amorphous In54Zn29Si17 oxide / ML-DFT-r2SCAN (remark: a learned potential made the glass) / static relative permittivity 13.2
non-crystalline 58.9WO₃·35.8SiO₂·5.3Ga₂O₃ / ML-DFT-r2SCAN (remark: a learned potential made the glass) / static relative permittivity 7.06
non-crystalline Si₀.₆₈Al₀.₃₂O₀.₅₉₉N₀.₈₂₇ / ML-DFT-r2SCAN (remark: a learned potential made the glass) / static relative permittivity 7.9
non-crystalline 58.8ZnO·34.2HfO₂·7In₂O₃ / ML-DFT-r2SCAN (remark: a learned potential made the glass) / static relative permittivity 16.1
non-crystalline Co₁₆Sb₁₅Te₆₉ / ML-DFT-r2SCAN (remark: a learned potential made the glass) / static relative permittivity 34.2
non-crystalline 70.1SiO₂·24B₂O₃·5.8Ta₂O₅ / ML-DFT-r2SCAN (remark: a learned potential made the glass) / static relative permittivity 4.35
amorphous Co85Ta15 oxide / ML-DFT-r2SCAN (remark: a learned potential made the glass) / static relative permittivity 14.8
amorphous Ge36Sb23Se24Te17 / ML-DFT-r2SCAN (remark: a learned potential made the glass) / static relative permittivity 29.6
non-crystalline 57.5In₂O₃·31.5ZnO·11MgO / ML-DFT-r2SCAN (remark: a learned potential made the glass) / static relative permittivity 15.2
non-crystalline Sb₆P₅Se₈₉ / ML-DFT-r2SCAN (remark: a learned potential made the glass) / static relative permittivity 10.5
amorphous Ta75Hf16Si9 oxide / ML-DFT-r2SCAN (remark: a learned potential made the glass) / static relative permittivity 16.2
non-crystalline 51SiO₂·49HfO₂ / ML-DFT-r2SCAN (remark: a learned potential made the glass) / static relative permittivity 8.9
non-crystalline 57.1HfO₂·21.4Y₂O₃·21.4Ta₂O₅ / ML-DFT-r2SCAN (remark: a learned potential made the glass) / static relative permittivity 19.5
amorphous In63Zn20Ga17 oxide / ML-DFT-r2SCAN (remark: a learned potential made the glass) / static relative permittivity 15.0
amorphous In71Sn18Ga11 oxide / ML-DFT-r2SCAN (remark: a learned potential made the glass) / static relative permittivity 15.6
non-crystalline Si₀.₉₂Hf₀.₀₈O₀.₈₃₉N₀.₇₇₄ / ML-DFT-r2SCAN (remark: a learned potential made the glass) / static relative permittivity 6.99
a-Si<sub>34</sub>Mg<sub>11.9</sub>O<sub>2.7</sub>N<sub>51.4</sub> / ML-DFT-r2SCAN (remark: a learned potential made the glass) / static relative permittivity 9.6
non-crystalline 78.1HfO₂·15.4Nb₂O₅·3Sc₂O₃·3.6ZrO₂ / ML-DFT-r2SCAN (remark: a learned potential made the glass) / static relative permittivity 20.4
non-crystalline Ge₂₇As₂₇Sb₁₃Te₃₃ / ML-DFT-r2SCAN (remark: a learned potential made the glass) / static relative permittivity 27.5
non-crystalline 57ZrO₂·43GeO₂ / ML-DFT-r2SCAN (remark: a learned potential made the glass) / static relative permittivity 15.2
amorphous Sc42Si39Al19 oxide / ML-DFT-r2SCAN (remark: a learned potential made the glass) / static relative permittivity 9.8
non-crystalline 24.7Al₂O₃·41.1ZnO·12.3In₂O₃·21.9SnO₂ / ML-DFT-r2SCAN (remark: a learned potential made the glass) / static relative permittivity 12.3
non-crystalline 69.9In₂O₃·24.3Ga₂O₃·5.8ZnO / ML-DFT-r2SCAN (remark: a learned potential made the glass) / static relative permittivity 15.1
amorphous Al54Hf46 oxynitride with 16% N / ML-DFT-r2SCAN (remark: a learned potential made the glass) / static relative permittivity 14.5